1. YVO$_4$ (space group No. 125): ML-r2SCAN hole effective mass m$_p$* 3.10 m_0
2. Ca$_4$PbTe$_5$ (space group No. 87): ML-r2SCAN+rVV10 hole effective mass m$_p$* 0.51 m_0
3. Sc$_2$S$_3$ (space group No. 163): ML-r2SCAN+rVV10 hole effective mass m$_p$* 0.68 m_0
4. Bi3AlMo2O12 (space group C2/c): ML-r2SCAN hole effective mass m$_p$* 2.96 m_0
5. Mn$_2$Sn$_3$O$_8$ (space group No. 24): ML-r2SCAN+U hole effective mass m$_p$* 7.3 m_0
6. InGa$_{17}$O$_{18}$(AsO$_4$)$_6$ (space group No. 1): ML-r2SCAN hole effective mass m$_p$* 15.9 m_0
7. Bi$_3$ScSe$_6$ (space group No. 11): ML-r2SCAN+rVV10 hole effective mass m$_p$* 0.89 m_0
8. PtGe2O6 (space group P21/c): ML-r2SCAN hole effective mass m$_p$* 2.61 m_0